Estimates from a network trained on simulations for real and hypothetical materials (not first-principles results):

## CdSTe (43.75% Te)–CdS0.375Se0.5Te0.125 heterointerface on a (001) InP substrate
ML-HSE06 + spin-orbit coupling results
remark: this method failed a lab check
ΔEv (first layer relative to the second layer): 0.33 eV

## CsBaF3 in Pm-3m
ML-HSE06 results
optical permittivity ε_opt: 2.10